Learned estimates of DFT results for materials that may not exist:

RbCrSnO4 [Pm]; ML-r2SCAN+U; estimated gap slope with log volume -3.23 eV
Nd3CuSnSe7 [P63]; ML-DFT-r2SCAN; elastic constant (C33) 59 GPa